ML-r²SCAN predicts that PrIn(PO4)2(110) [No. 2] (from the bulk band edges) (remark: 4f levels left out) has an ionization energy of 7.70 eV.

ML-r2SCAN+rVV10 predicts that the CaZn<sub>2</sub>As<sub>2</sub>(10-11)/BaAl<sub>2</sub>O<sub>4</sub>(0001) interface (remark: this method failed a lab check) has an ideal work of separation of 1.22 J/m2.